Crystal	Space group	System	Theory	Change in net spin moment caused by a single vacancy [Bohr magnetons]
Mg₃Fe₄(PO₄)₆	P1̄, triclinic	neutral O monovacancy (V_O)	ML-r2SCAN+U	-0.002